Estimates, from a fitted model

# ML-estimated band gap E_g [electron volts]; ML-estimated shear modulus [GPa]
Sn₂SbS₁.₇Se₀.₃I₃: 1.57 10.1
ordered Cd₄Te₁.₅Se₃.₅: 1.45 14.4
Sr₂NdNbO₆: 3.88 63
HoFe0.11Cr0.89O3 (Pnma): 2.68 100
LiIn(SeO₃)₂: 4.86 23.8
monoclinic AgAuN₄ (P2₁/m): 2.29 12.4
SbCrTe3Ga6S15: 1.96 16.3
Cs₃.₆K₀.₄HgS₄HO₀.₅: 2.23 7.4
CuGaS₀.₄₁Se₁.₅₉: 1.85 31.2
K3TmAs2S8: 2.26 10.1
BaFe₁.₇₁La₀.₀₈Se₃: 0.28 16.4
MoS₀.₂₂Se₁.₇₈: 1.56 35.0
Al0.48In0.52P: 2.30 40.0
Fe1.2In0.8SO2: 1.30 33.2
Y₂HfTe₅: 0.32 27.8
Ba2GaInSe5: 2.25 19.9
Eu₃As₃ClO₁₀: 2.63 39.3
Yb₄V₆Fe₃BO₂₇: 2.63 46.1
GaSe₀.₂Te₀.₈: 1.54 16.9
BaZn₂S₃: 3.35 30.3
Bi1.94Sb0.06Te1.7Se1.3: 0.24 19.6
TaTl₃O₄: 2.76 11.4
K₄S₁₄Ti₃: 1.88 11.4
Rb2ZnTe8Ge3 (P212121): 1.08 9.0